# ML estimates for known or invented materials (not simulated directly)

Crystal  Space group  System  Theory  Remark  Result
Ba$_2$GdSbO$_6$  R$\bar{3}$, rhombohedral  -  ML-DFT-r2SCAN  without LO-TO splitting  ω$_{max}$(Γ) 744 cm^-1
amorphous Ca$_{0.81}$Ti$_{0.13}$Nb$_{0.06}$ alloy  -  -  ML-DFT-r2SCAN  a learned potential made the glass  mass density ρ$_m$ 2.05 g/cc
ScB$_2$(11$\bar{2}$0) deposited on InP(110)  -  -  ML-r2SCAN+rVV10 with HSE06 band edges  this method failed a lab check  electron barrier height 0.30 eV
SrCaB$_4$C$_4$  P4/nbm, tetragonal  -  ML-DFT-HSE06  -  estimated energy band gap 0.70 eV
ZnRh2O4  Fd-3m  interstitial H  ML-DFT-HSE06  further charges may be stable  trap level E$_t$ − E$_v$ (0/+) 1.91 eV
In0.75Al0.25As0.3125P0.125Sb0.5625/CdSe0.125Te0.875 on CdTe(001)  -  -  ML-HSE06 + spin-orbit coupling  this method failed a lab check  valence band lineup (In$_{0.75}$Al$_{0.25}$As$_{0.3125}$P$_{0.125}$Sb$_{0.5625}$ measured from CdSe$_{0.125}$Te$_{0.875}$) 0.53 eV
LaYScAlO6  Pc  -  ML-DFT-r2SCAN  -  bulk modulus B$_0$ 187 GPa
Rb$_2$HgSiO$_4$  Pc, monoclinic  -  ML-DFT-HSE06  -  estimated energy band gap 3.36 eV